ML estimates for real and hypothetical materials (not simulated directly)

[ML-r2SCAN] orthorhombic Sr₄PtAu₃ (Pmm2): imaginary dielectric function ε2(633 nm) = 9
[ML-r2SCAN] tetragonal MgAuZn₅ (P4/mmm): imaginary dielectric function ε2(633 nm) = 21
[ML-r2SCAN] Ti2Zn2Co2BiP (P-31m): imaginary dielectric function ε2(633 nm) = 24
[ML-r2SCAN] monoclinic Li₈Ag₂Pt (C2/m): imaginary dielectric function ε2(633 nm) = 7
[ML-r2SCAN] Ba6Sr2Ti3Zn16CoAu12 (P21/m): imaginary dielectric function ε2(633 nm) = 18
[ML-r2SCAN] orthorhombic Gd₃Zn₃Al₂ (Cmcm): imaginary dielectric function ε2(633 nm) = 19
[ML-r2SCAN+rVV10] monoclinic Y₆Bi₅Ti (C2/m): imaginary dielectric function ε2(633 nm) = 14
[ML-r2SCAN] monoclinic Sc₂Pt₂Ga (C2/c): imaginary dielectric function ε2(633 nm) = 16